Estimates for ideal, clean interfaces

{"compound": "Nb3Sn (100) deposited on Hf (0001)", "method": "estimated r²SCAN+rVV10", "separation work [J m⁻²]": 3.93}
{"compound": "ZrIr3 (100) deposited on NbC (100)", "method": "estimated r²SCAN+rVV10", "separation work [J m⁻²]": 3.82}